Estimates, from a fitted model

Each compound, then its ML-estimated rigidity modulus [GPa]
Ni3MgAs2F18 = 28
nickel hydride NiH2 = 60
Gd2Na2Zr3O10 = 72
intermetallic ErV2Fe11 = 73
V2SiO4 = 90
intermetallic LaAl4Ga (#51) = 47
TiS3O8 = 17
intermetallic VNbTa = 49
CdHg2Pt2 = 37
Ag3Sc(VO4)2 (C2/m) = 28
LaCrCo = 21
magnesium indium arsenide Mg3In2As4 = 25
Ti3Si0.1Ge0.9C2 = 130
intermetallic Al2ScFe2 = 64
ScB6Se8 = 19
neodymium indium sulfide NdInS3 = 31